Estimated by a model fitted to DFT

formula & symmetry & case & theory & migration barrier [eV] \\
\hline
SiC & P6_3mc, hexagonal & vacancy-assisted diffusion of substitutional Mn on Si sites, 4H, q=+3 & ML-estimated DFT-r2SCAN & 5.2 \\